{"compound": "monoclinic NaInW2O8", "space_group": "P2/c", "system": "O interstitial (O_{i}), at the allowed chemical potentials that minimize its formation energy", "method": "ML-r2SCAN with HSE06 band edges", "remark": "further charges may be stable", "formation energy with the Fermi level at midgap [eV]": 2.87}
{"compound": "monoclinic Cs3TiTe3", "space_group": "C2/m", "system": "Ti antisite on the Cs site (Ti_{Cs}), at the allowed chemical potentials that minimize its formation energy", "method": "ML-r2SCAN+rVV10 with HSE06 band edges", "remark": "further charges may be stable", "formation energy with the Fermi level at midgap [eV]": 2.08}
{"compound": "rhombohedral CaGe(BO3)2", "space_group": "R-3c", "system": "Ge vacancy (V_{Ge}), at the allowed chemical potentials that minimize its formation energy", "method": "ML-r2SCAN with HSE06 band edges", "remark": "further charges may be stable", "formation energy with the Fermi level at midgap [eV]": 6.00}
{"compound": "cubic SnSe2", "space_group": "Fd-3m", "system": "Ga substituting for Sn (Ga_{Sn}), at the allowed chemical potentials that minimize its formation energy", "method": "ML-r2SCAN with HSE06 band edges", "remark": "further charges may be stable", "formation energy with the Fermi level at midgap [eV]": 0.93}